Rough figures, taken from calculations and perturbed at random

Q: What does approximate HSE06 give for La substituting for Hf paired with Ta on the Hf site in monoclinic HfO2 [P21/c] (remark: the host may rearrange around La_Hf–Ta_Hf(+2); the host may rearrange around La_Hf(+2))?
A: The binding energy (positive if they attract) (Fermi level at the host's own trapped hole's level) is 0.01 eV.

Q: What does approximate HSE06 give for the F_O-V_O pair in α-Al2O3 [R-3c] (remark: F_O–v_O(-2) has rearranged away from the named sites)?
A: The binding energy of the pair in charge state -2 is 1.16 eV.